About these data: all values are estimated by a machine-learned model of the named method and are neither calculated nor measured. Some random noise has been added.

At the ML-estimated HSE06 level, the pairing energy (energy cost of separating the pair) for neutral defects for the V_O–Fe_i pair in GaInO4Zn (P2/m, ordered arrangement of the alloy atoms) is 0.2 eV.
Question: For ruthenium (0001) bonded to indium oxide (0001) (corundum structure) with an amount of N equivalent to 0.38 ML in between (remark: this method failed a lab check: a work of adhesion's change between two substrates), what is the relaxed adhesion energy (work per area to split the interface, minimized over which surface keeps the impurity) in ML-estimated r2SCAN+rVV10? Answer: 1.0 J m-2.
Going by ML-estimated r2SCAN, the relaxed separation work for the interface between aluminum (111) and hafnium oxide (101) (tetragonal zirconia structure) containing 13.4 atoms/nm² of C (remark: not checked against measurements) should be about 1.8 J m-2.
Applied to Se on the Ge sublattice at the interface of germanium (111) with an overlayer of ruthenium (hcp) (remark: an idealized interface), ML-estimated r2SCAN gives the bulk-to-interface segregation energy as -2.60 eV.
The ML-estimated r2SCAN functional places the relaxed separation work for titanium nitride (110) (rock salt type) coated with gold (111), with a sheet density of 5.9e14 Cr atoms per cm² at the boundary (remark: not checked against measurements) at 2.7 J m-2.
At the ML-estimated r2SCAN+rVV10 level, the relaxed separation energy per unit area for the antimony (0001)-on-gallium nitride (11-20) (wurtzite type) interface carrying H at a coverage of 1/4 ML (remark: this method failed its lab check) is about 0.6 J m-2.
The ML-estimated HSE06 result for the E$_{bind}$ (positive means attraction) for neutral defects of the (Fe$_\text{Si}$ + P$_\text{Ge}$) complex in zincblende SiGe (#216, an ordered alloy) is about 1.9 eV.
For a N_O-Fe_i pair in alpha-Al2O3, the ML-estimated HSE06 complex binding energy (neutral defects, energy released on pairing) is 5.8 eV.
Modelling interstitial Nb at the interface of silicon (001) with an overlayer of a-Ba₀.₈La₀.₂O₁.₁ (remark: an idealized interface; a learned potential made the glass) with ML-estimated r2SCAN, one finds that the solute segregation energy (energy with the dopant at its preferred interface site less that with it in the semiconductor) is about -0.4 eV.
Density functional theory with ML-estimated r2SCAN puts the interfacial dopant segregation energy for Sn on the Si sublattice placed at the La₅Si₃-on-SiGe (001) interface (remark: an idealized interface) at -0.6 eV.
Based on ML-estimated r2SCAN, the interfacial segregation energy for interstitial Nb placed at the a-Zn₀.₇Zr₀.₃O₁.₃-on-silicon (001) interface (remark: an idealized interface; a learned potential made the glass) is estimated at -0.9 eV.
We consider the As–N complex (As_{Ge}–N_{Si}) in zinc-blende SiGe (F4̄3m, No. 216, chemically ordered alloy), for which the ML-estimated HSE06 binding energy (positive if they attract) (between neutral defects) is 1.4 eV.
The ML-estimated r2SCAN+rVV10 result for the interfacial work of separation (both surfaces relaxed, impurity retained by the one that binds it more strongly) of gold (001) deposited over B at a dose of 4.8e14 cm^-2 on zinc fluoride (110) (rutile type) (remark: this method failed a lab check: a work of adhesion's change between two substrates) is 0.6 J m-2.
Note that the ML-estimated HSE06 binding energy (positive if they attract) (between neutral defects) for Cᵢ-W(Ge) in zinc-blende Si₀.₅Ge₀.₅ (ordered mixed crystal) is about 2.3 eV.
According to ML-estimated HSE06, the binding energy (separated minus paired, all defects neutral) for one Ca atom in place of a host Mo atom adjacent to a vacancy on the Mo sublattice in molybdenum diselenide monolayer equals 1.28 eV.
Our ML-estimated HSE06 estimate of the full dissociation energy (cost of separating the cluster into a vacancy and individual dopants, all neutral) for the InP2V complex in diamond cubic Si is 5.3 eV.
